crystal	space group	case	functional	remark	result
Y$_{2}$O$_{3}$ (110)/B$_{4}$C (010) heterojunction	-	-	ML-r2SCAN+rVV10 with HSE06 band edges	-	valence offset (film less substrate) -2.70 eV
rhombohedral CuAlO$_{2}$ (01$\bar{1}$2)/AlP (110)	-	-	ML-r2SCAN+rVV10	this method failed a lab check	work of separation 0.78 J/m²
Fe$_{0.67}$Y$_{0.22}$Co$_{0.11}$ amorphous alloy	-	-	ML-r2SCAN meta-GGA	a learned potential made the glass	density 6.57 g/cm³
LiK$_{2}$BO$_{3}$	#5	substitutional magnesium on the lithium site (MgLi)	an ML model of the study of a defect (r2SCAN, against HSE06's band edges, with one trapped carrier's self-interaction removed)	further charges may be stable	defect's formation energy in mid-gap, under the growth that favours it -0.01 eV
a-Al$_{0.51}$Ga$_{0.33}$W$_{0.16}$O$_{1.74}$	-	-	ML-r2SCAN meta-GGA	a learned potential made the glass	static dielectric constant 9.4
SrPb$_{2}$Br$_{6}$·5H$_{2}$O	#15	(201) surface, from the bulk band edges	ML-HSE06 hybrid DFT	-	ionization energy 7.20 eV
Rh$_{2}$Si/O-terminated diamond (100) contact	-	-	ML-r2SCAN with HSE06 band edges	this method failed a lab check	electron barrier 3.14 eV
ScZn$_{2}$AgTe$_{4}$	#121	-	ML-DD-RSH-CAM with spin-orbit coupling	-	estimated band gap 2.31 eV